Estimates for ideal, clean interfaces

ML-r²SCAN+rVV10 run on CoSn(0001) [P6/mmm]/ZrSi2(010) [Cmcm] interface finished: work of separation = 4.28 J/m²
ML-r²SCAN+rVV10 run on R-3 ScCl3(0001) on R-3 Y6WO12(11-20) finished: work of separation = 0.35 J/m²
ML-r²SCAN+rVV10 run on Zr5Te6(11-20) [P-3m1]/Sr2GeSe4(010) [Ama2] interface (remark: this method failed a lab check: work of separation) finished: work of separation = 0.68 J/m²
ML-r²SCAN+rVV10 run on Fm-3m Ir(110) on Pnma SrZrO3(001) (remark: this method failed a lab check: work of separation) finished: work of separation = 2.1 J/m²
ML-r²SCAN+rVV10 run on AlTi4N3(0001) [P6_3/mmc]/ZnSnSb2(110) [I-42d] interface (remark: this method failed a lab check: work of separation) finished: work of separation = 2.67 J/m²
ML-r²SCAN+rVV10 run on Zn2SnO4(010) [Imma] [spinel (110)]/B6P(10-11) [R-3m] interface finished: work of separation = 3.27 J/m²
ML-r²SCAN+rVV10 run on Ru(0001) [P6_3/mmc]/Si2N2O(100) [Cmc2_1] interface (remark: this method failed a lab check: work of separation) finished: work of separation = 2.73 J/m²
ML-r²SCAN+rVV10 run on P4/mmm MnPt(110) on P42/mnm MgF2(110) (remark: this method failed a lab check: work of separation) finished: work of separation = 0.71 J/m²
ML-r²SCAN+rVV10 run on P6/mmm YB2(10-11) on P4/mbm YB4(001) finished: work of separation = 4.09 J/m²
ML-r²SCAN+rVV10 run on Pnma NiGe(101) on I4/mmm Dy2O2Te(103) (remark: this method failed a lab check: work of separation) finished: work of separation = 1.25 J/m²
ML-r²SCAN+rVV10 run on I4/mcm TiSb2(101) on Fm-3m NdSb(100) finished: work of separation = 1.13 J/m²
ML-r²SCAN+rVV10 run on Sc2O2S(0001) [P6_3/mmc]/ZnV2O6(001) [C2/m] interface finished: work of separation = 0.95 J/m²
ML-r²SCAN+rVV10 run on ZrB2(10-11) [P6/mmm]/PbS(100) [Fm-3m] interface (remark: this method failed a lab check: work of separation) finished: work of separation = 1.77 J/m²
ML-r²SCAN+rVV10 run on MgB4(001) [Pnma]/ThCl4(101) [I4_1/amd] interface finished: work of separation = 0.75 J/m²
ML-r²SCAN+rVV10 run on BaCO3(100) [Pnma]/PbI2(0001) [P6_3mc] interface finished: work of separation = 0.23 J/m²
ML-r²SCAN+rVV10 run on PmPo(100) [Fm-3m]/ScRh3(111) [Pm-3m] interface finished: work of separation = 2.46 J/m²
ML-r²SCAN+rVV10 run on Cr(110) [Im-3m]/Hf5Te4(110) [I4/m] interface finished: work of separation = 2.01 J/m²
ML-r²SCAN+rVV10 run on CoSi2(111) [Fm-3m]/SrZnO2(101) [Pnma] interface (remark: this method failed a lab check: work of separation) finished: work of separation = 1.29 J/m²
ML-r²SCAN+rVV10 run on ZnSnF6(11-20) [R-3]/Rb2Se(111) [Fm-3m] interface finished: work of separation = 0.58 J/m²
ML-r²SCAN+rVV10 run on Cr3Si(100) [Pm-3n]/Ta2Si(211) [I4/mcm] interface finished: work of separation = 4.42 J/m²
ML-r²SCAN+rVV10 run on Ba2Nb5O9(001) [P4/mmm]/TlInTe2(110) [I4/mcm] interface (remark: this method failed a lab check: work of separation) finished: work of separation = 0.96 J/m²
ML-r²SCAN+rVV10 run on HfB2(10-11) [P6/mmm]/RbCaF3(100) [Pm-3m] interface (remark: this method failed a lab check: work of separation) finished: work of separation = 1.32 J/m²
ML-r²SCAN+rVV10 run on In(101) [I4/mmm]/Ac(100) [Fm-3m] interface finished: work of separation = 1.7 J/m²
ML-r²SCAN+rVV10 run on Pm-3n Nb3Ge(100) on Im-3m Fe(110) finished: work of separation = 4.14 J/m²
ML-r²SCAN+rVV10 run on NbPd3(101) [I4/mmm]/Pt3Ge(101) [I4/mcm] interface finished: work of separation = 4.65 J/m²
ML-r²SCAN+rVV10 run on HfSi(210) [Pnma]/Mo5Ge3(110) [I4/mcm] interface finished: work of separation = 3.19 J/m²
ML-r²SCAN+rVV10 run on P63/mcm Y5Ge3(0001) on P-6m2 WC(10-10) finished: work of separation = 2.93 J/m²
ML-r²SCAN+rVV10 run on Immm Li2PdO2(011) on Ia-3 In2O3(110) finished: work of separation = 1.51 J/m²
ML-r²SCAN+rVV10 run on RbMnF3(100) [Pm-3m]/KPrS2(10-14) [R-3m] interface finished: work of separation = 1.05 J/m²
ML-r²SCAN+rVV10 run on Pt2Si3(0001) [P6_3/mmc]/Mo(111) [Im-3m] interface finished: work of separation = 4.46 J/m²
ML-r²SCAN+rVV10 run on Pmmn Cu3Sn(001) on Pm-3n Nb3Au(100) finished: work of separation = 3.02 J/m²
ML-r²SCAN+rVV10 run on Ga2O3(01-12) [R-3c]/CaSb2O6(10-12) [P-31m] interface finished: work of separation = 1.62 J/m²